# Values estimated by a neural network for known or invented materials

trigonal Ga4Ge3SiSe4 (P-3m1, No. 164) by ML-DFT (r2SCAN) -> G-modulus 19.8 GPa
orthorhombic La4Al8GaRhAu10 (Amm2, No. 38) by ML-DFT (r2SCAN) -> G-modulus 42.9 GPa
orthorhombic Ti2PtO6 (Ama2, No. 40) by ML-DFT (PBEsol) -> G-modulus 87 GPa
Ti2Pd7Te2 (Amm2) by ML-DFT (PBEsol) -> G-modulus 34.9 GPa
tetragonal Tl2CdSiSe4 (I-42m, No. 121) by ML-r2SCAN+rVV10 -> G-modulus 14.1 GPa
hexagonal V3Se4 (P63/m, No. 176) by ML-DFT (r2SCAN) -> G-modulus 37.6 GPa
tetragonal Th2RuPdO (P4/mmm, No. 123) by ML-DFT (r2SCAN) -> G-modulus 42.5 GPa
trigonal Be2AlSbSe2 (P3m1, No. 156) by ML-r2SCAN+rVV10 -> G-modulus 41.8 GPa